Approximate values: calculated results with some random noise added.

The value we adopt for the approximate r2SCAN+rVV10 unrelaxed interfacial cleavage energy of the Os(10$\bar{1}$0)–single-layer HfS$_{2}$ interface (remark: the sheet didn't stay whole) is 1.71 J/m².
At the approximate r2SCAN level, the work of separation with slabs frozen at the interface geometry for crystalline TaTiN2 on amorphous ZrO2 with 4.5 O/nm² between them (remark: a learned potential made the glass) is about 4.17 J/m².
For the Ni$_{3}$Mg/a-Al$_{2}$O$_{3}$ interface (remark: a learned potential made the glass), the approximate r2SCAN work of separation with slabs frozen at the interface geometry is about 2.0 J/m².
The entry for the crystalline Ir$_{3}$Nb/a-Al$_{2}$O$_{3}$ interface, with 2 O/nm² at the interface (remark: a learned potential made the glass) records the approximate r2SCAN work of separation with slabs frozen at the interface geometry as about 2.4 J/m².
If you need the unrelaxed interfacial cleavage energy for the TiS$_{2}$–single-layer BiOI interface, approximate r2SCAN+rVV10 gives about 0.0 J/m².
Method: approximate r2SCAN; property: work of separation with slabs frozen at the interface geometry; structure: Sr3Mo on amorphous SiO2 (remark: a learned potential made the glass); value: 2.86 J/m².
This section concerns the Ca$_{3}$Fe/a-HfO$_{2}$ interface (remark: a learned potential made the glass), whose work of separation with slabs frozen at the interface geometry in approximate r2SCAN is 2.35 J/m².
For the work of separation with slabs frozen at the interface geometry for the GaW/a-HfSiO$_{4}$ interface (remark: a learned potential made the glass), the approximate r2SCAN value is 0.26 J/m².
Next is monolayer phosphorene on IrTe2, where approximate r2SCAN+rVV10 puts the unrelaxed interfacial cleavage energy at about 0.30 J/m².
Method: approximate r2SCAN; property: work of separation with slabs frozen at the interface geometry; structure: the W$_{3}$Nb/a-SiO$_{2}$ interface (remark: a learned potential made the glass); value: 1.91 J/m².
